Estimated by a model fitted to DFT

RbNdO2(0001)/MgPSe3(0001) interface; ML-estimated r2SCAN+rVV10; work of separation 0.3 J/m²
RuB2(100)/Cu3Al(021) interface; ML-estimated r2SCAN+rVV10; work of separation 3 J/m²
TiSi(001)/Sc2C(0001) interface; ML-estimated r2SCAN+rVV10; work of separation 2.5 J/m²
Sr2B2O5(101)/trigonal SiO2(10-10) interface; ML-estimated r2SCAN+rVV10; work of separation 0.9 J/m²